Estimated by a model fitted to DFT

the TaTe4 (100) [P4/mcc]/ZnGeAs2 (110) [I-42d] interface was studied in surrogate r2SCAN+rVV10 (remark: this method failed a lab check: work of separation), where its work of separation equals 0.5 J/m².
the Ir3Ge7 (110) [Im-3m]/Cs (110) [Im-3m] interface was studied in surrogate r2SCAN+rVV10, where its work of separation equals 1.2 J/m².
Within surrogate r2SCAN+rVV10, the Ag2BaSnSe4 (001) [I222]/GeO2 (10-11) [P3_121] interface is found to have a work of separation of 0.9 J/m².
Within surrogate r2SCAN+rVV10, the TiRu (100) [Pm-3m]/Zr9S2 (001) [I4_1/amd] interface is found to have a work of separation of 5.3 J/m².